Surrogate-model predictions for real and hypothetical materials (not first-principles results).

Q: What does ML-r2SCAN meta-GGA give for CuGaAl2 intermetallic in P4/mmm?
A: The shear modulus is 25.6 GPa.

Q: What does an ML model of a dielectric-dependent hybrid with spin–orbit coupling give for the La0.5Bi0.5Sc0.5In0.5O3/CaTiO3 heterojunction grown on CaTiO3(001) (remark: this method failed a lab check)?
A: The electron barrier from La0.5Bi0.5Sc0.5In0.5O3 into CaTiO3 is -0.92 eV.

Task: estimate the ML-r2SCAN meta-GGA result for non-crystalline W0.53Ni0.39P0.08 (remark: a learned potential made the glass).
Answer: material density 15.20 g cm⁻³

Q: What does ML-r2SCAN+rVV10 give for Ba3Sr3Cr4S6O6 in R-3m?
A: The ΔHf is -2.38 eV atom⁻¹.

Task: estimate the ML-r2SCAN meta-GGA result for the (001) surface plane of terbium nickel boride (TbNi2B2) in C2/c.
Answer: workfunction 2.81 eV

Task: estimate the ML-r2SCAN meta-GGA result for CsCa2 intermetallic in C2/m.
Answer: shear modulus 4.55 GPa

Q: What does ML-r2SCAN+rVV10 with HSE06 band edges give for CaSO4(010)/TcP3(100)?
A: The hole barrier from CaSO4 into TcP3 is -3.29 eV.

Task: estimate the ML-r2SCAN+rVV10 result for Al0.77B0.12Si0.06Ca0.05Ox glass (remark: a learned potential made the glass).
Answer: elastic modulus 131 GPa